{"formula": "La₃Nb₃PdCuGa", "sg": "P-6", "xc": "ML-r2SCAN", "vm [km/s]": 2.1}
{"formula": "Sr₁₂Zn₂₁In₇Pd₁₆", "sg": "C2/m", "xc": "ML-r2SCAN", "vm [km/s]": 2.0}
{"formula": "IrZn₂Sb", "sg": "R-3m", "xc": "ML-r2SCAN", "vm [km/s]": 2.0}
{"formula": "Ni2AlSi", "sg": "Fm-3m", "xc": "ML-r2SCAN", "vm [km/s]": 3.7}
{"formula": "rock-salt TbAs", "xc": "ML-r2SCAN", "vm [km/s]": 3.0}
{"formula": "Li₄Ca₃As₄", "sg": "Immm", "xc": "ML-r2SCAN+rVV10", "vm [km/s]": 3.7}
{"formula": "Sr₅Li₂O₈", "sg": "I4/mmm", "xc": "ML-r2SCAN", "vm [km/s]": 3.6}
{"formula": "Ba₄SiP₄", "sg": "P4₂/nmc", "xc": "ML-r2SCAN", "vm [km/s]": 2.5}
{"formula": "Ra₄LaTaSi₂O₁₂", "sg": "Imma", "xc": "ML-r2SCAN", "vm [km/s]": 2.9}
{"formula": "Ca₆AlBi₂", "sg": "P-62m", "xc": "ML-r2SCAN+rVV10", "vm [km/s]": 2.5}
{"formula": "Ba2Ru4AlGe3", "sg": "P-4m2", "xc": "ML-r2SCAN", "vm [km/s]": 2.6}
{"formula": "La₆Bi₃SbTe₂", "sg": "C2/m", "xc": "ML-r2SCAN+rVV10", "vm [km/s]": 2.3}